Neural-network predictions.

We ran ML-r2SCAN on GaVO₄ (Cmcm) (evaluated at temperature T = 300 K) and found that its lattice thermal conductivity without isotope scattering is 13.2 W/m·K.
We ran ML-r2SCAN+U on Na₂Fe₂Hg₂AsO₁₀ (P-1) (evaluated at temperature T = 300 K) and found that its lattice thermal conductivity without isotope scattering is 1.70 W/m·K.
When KBa₃Na₂Be₉As₉ (Fm-3) (temperature: 300) is calculated with ML-r2SCAN+rVV10, the isotopically pure average lattice thermal conductivity at 300 K (r2SCAN, BTE) is 2.76 W/m·K.
We ran ML-r2SCAN on Sc₂S₃ (P-4m2) (temperature: 300) and found that its isotopically pure average lattice thermal conductivity at 300 K (r2SCAN, BTE) is 6.9 W/m·K.
When K2SrHgSb2 (Pmc21) (temperature: 300) is calculated with ML-r2SCAN+rVV10, the isotopically pure average lattice thermal conductivity at 300 K (r2SCAN, BTE) is 0.68 W/m·K.
When Cd₃MgSe₄ (Pca2₁) (evaluated at temperature T = 300 K) is calculated with ML-r2SCAN+rVV10, the lattice thermal conductivity without isotope scattering is 3.7 W/m·K.
When AgCuS (Fddd) (evaluated at temperature T = 300 K) is calculated with ML-r2SCAN, the lattice thermal conductivity without isotope scattering is 0.81 W/m·K.
When Sr₂GeO₃ (P6₃) (temperature: 300) is calculated with ML-r2SCAN, the isotopically pure average lattice thermal conductivity at 300 K (r2SCAN, BTE) is 2.25 W/m·K.
When BaIn₄Se₇ (Pc) (evaluated at temperature T = 300 K) is calculated with ML-r2SCAN, the lattice thermal conductivity without isotope scattering is 0.33 W/m·K.
We ran ML-r2SCAN on CuAlSeS (Cc) and found that its isotopically pure average lattice thermal conductivity at 300 K (r2SCAN, BTE) is 5.9 W/m·K.
We ran ML-r2SCAN on Sr₄CaSn₃S₈ (Pm) and found that its isotopically pure average lattice thermal conductivity at 300 K (r2SCAN, BTE) is 1.94 W/m·K.
When CaTaN₃ (P2₁/c) is calculated with ML-r2SCAN, the isotopically pure average lattice thermal conductivity at 300 K (r2SCAN, BTE) is 5.2 W/m·K.
When SiGe₂ (C2/c) (evaluated at temperature T = 300 K) is calculated with ML-r2SCAN, the lattice thermal conductivity without isotope scattering is 36 W/m·K.
We ran ML-r2SCAN on Ag₈OF₆ (R-3) (evaluated at temperature T = 300 K) and found that its lattice thermal conductivity without isotope scattering is 0.74 W/m·K.
We ran ML-r2SCAN on Ga₈SbP₇ (F-43m) (evaluated at temperature T = 300 K) and found that its lattice thermal conductivity without isotope scattering is 44 W/m·K.
When Ag₂GaAlS₄ (I-4) (temperature: 300) is calculated with ML-r2SCAN, the isotopically pure average lattice thermal conductivity at 300 K (r2SCAN, BTE) is 0.93 W/m·K.